# Neural-network predictions for known or invented materials (not first-principles results)

Calculations on Na2Y2Co2As2W3O19 [P-1] (at 300 kelvin) with ML-r2SCAN+U yield a lattice thermal diffusivity of 0.7 mm²/s.
With ML-r2SCAN+rVV10, we obtain for SnSe2S6 [R3] (at 300 kelvin) a lattice thermal diffusivity of 2.1 mm²/s.
With ML-r2SCAN+rVV10, we obtain for NaSrBi [P-62m] (at 300 K) a lattice thermal diffusivity of 1.6 mm²/s.
With ML-r2SCAN+rVV10, we obtain for SiSe4 [I-42d] (at 300 kelvin) a lattice thermal diffusivity of 1.2 mm²/s.
With ML-r²SCAN, we obtain for DyHo2O4I [P4/mmm] (at 300 kelvin) a lattice thermal diffusivity of 3.1 mm²/s.
With ML-r2SCAN+rVV10, we obtain for AlIn7Fe7BP16 [P-1] (at 300 kelvin) a lattice thermal diffusivity of 5 mm²/s.
With ML-r²SCAN, we obtain for Ag2ZrTeSeS [C2/m] (at 300 kelvin) a lattice thermal diffusivity of 0.6 mm²/s.
Calculations on BaGaSbS4 [P3m1] (at 300 kelvin) with ML-r2SCAN+rVV10 yield a lattice thermal diffusivity of 0.8 mm²/s.
With ML-r²SCAN, we obtain for Sc6MoO12 [R-3] (at 300 kelvin) a lattice thermal diffusivity of 1.5 mm²/s.
Calculations on LaFeSi2O7 [C2] (at 300 kelvin) with ML-r²SCAN yield a lattice thermal diffusivity of 1.7 mm²/s.
With ML-r2SCAN+rVV10, we obtain for Rb3NaYBi3 [P63/mmc] (at 300 K) a lattice thermal diffusivity of 0.6 mm²/s.
With ML-r²SCAN, we obtain for PtAuAsS2 [Cmc21] (at 300 kelvin) a lattice thermal diffusivity of 5 mm²/s.